Rough figures, taken from calculations and perturbed at random.

What does approximate r2SCAN give for the lowest energy found relative to the nearest pair (charge -2, 4.92 Å apart) of a vacant Sc site next to Si incorporated on the Sc sublattice (Va_Sc–Si_Sc) in cubic Sc2O3? about 0.80 eV.
The approximate HSE06 data give the transition level above valence band (+3/+2) for an oxygen divacancy (Va_O–Va_O) in monoclinic ZrO2 (P2_1/c) as about 3.0 eV.
Question: For a Zn contact on GaSb(001) (remark: this method failed a lab check: a barrier's change between two contacts on one III–V crystal; this method failed a lab check: a barrier's change between two nitrides or other such compounds on Si or Ge), what is the electron barrier in approximate r²SCAN with HSE06 band edges? Answer: 0.47 eV.
For the lowest energy found relative to the nearest pair (charge 0, 4.92 Å apart) for Nb incorporated on the Hf sublattice next to N incorporated on the O sublattice (Nb_Hf–N_O) in monoclinic HfO2 (P2_1/c), the approximate r2SCAN value is 0.7 eV.
What does approximate r2SCAN give for the segregation energy per defect of a Σ17(410) grain boundary in Cu with its roomy atom taken out and its tight atom taken out? -0.46 eV.
Based on approximate HSE06, the binding energy (positive if they attract) (Fermi level at mid-gap) for a vacant Ga site next to Sn incorporated on the In sublattice (Va_Ga–Sn_In) in CuAu-I ordered InGaAs2 (P-4m2, an ordered alloy) (remark: Sn_In–v_Ga can rearrange into a lower defect; v_Ga can rearrange into a lower defect) is estimated at 0.38 eV.
The approximate r2SCAN functional places the vacancy formation energy for vacancy-assisted diffusion of substitutional Mn on Au sites in fcc Au (Fm-3m) at 0.69 eV.
With the approximate r2SCAN functional, the segregation energy at the deepest site for a solid solution of cadmium in silver at a temperature of 550 K works out to about -0.19 eV.
Property: migration barrier (along [0 1 0]); system: migration of the Cu interstitial in θ-Al2O3 (C2/m, charge state +1); approximate r2SCAN value: about 0.18 eV.
Density functional theory with approximate HSE06 puts the transition level below conduction band (+1/-1) for H in an interstitial position next to substitutional Ge (H_i–Ge_Si) in diamond cubic Si (Fd-3m) at 0.06 eV.
Note that the approximate r2SCAN binding energy (positive if they attract) (Si_B(+1) + v_B(-3) → Si_B–v_B(-2)) for a vacant B site next to Si incorporated on the B sublattice (Va_B–Si_B) in c-BAs is 1.67 eV.
Modelling H in an interstitial position next to La incorporated on the Al sublattice (H_i–La_Al) in alpha-Al2O3 (R-3c) with approximate PBE0, one finds that the transition level above valence band (+2/+1) is 0.58 eV.
The entry for an In0.1875Al0.1875Ga0.625P/GaP0.5As0.5 heterostructure on a (001) GaP substrate records the approximate HSE06 + spin-orbit coupling electron barrier from the first layer into the second as about 0.25 eV.
Approximate HSE06 | H in an interstitial position next to a vacant O site (H_i–Va_O) in C-type Sc2O3 | metastable transition level above valence band (+3/+2) | about 3.28 eV
With approximate HSE06, the migration barrier (within the (0 0 1) plane) for vacancy-assisted diffusion of substitutional O on S sites in bulk 2H-MoS2 (P6_3/mmc, charge state 0) (remark: At the highest saddle the closed shell isn't the lowest electronic state; If the spin changes on the way, to 2 unpaired electrons, the barrier in r2SCAN could be as low as 2.74 eV; If the spin changes on the way, to 2 unpaired electrons, the barrier in HSE06 could be as low as 2.54 eV) is 3.60 eV.
Result for a vertical MgAl2Se4/WS2 heterostructure of monolayers (remark: this method failed a lab check: barrier for holes), approximate r²SCAN+rVV10 with HSE06 band edges level, hole barrier from the lower sheet into the upper: about -0.53 eV.
In the case of a Lu3Si5 contact on β-Ga2O3(001) (remark: this method failed its lab check), the electron barrier from approximate r²SCAN with HSE06 band edges is about -0.3 eV.
Turning to H in an interstitial position next to substitutional Sn (H_i–Sn_Si) in Si-I, the approximate HSE06 binding energy (positive if they attract) (Sn_Si(0) + H_i(-1) → Sn_Si–H_i(-1)) amounts to about 0.30 eV.
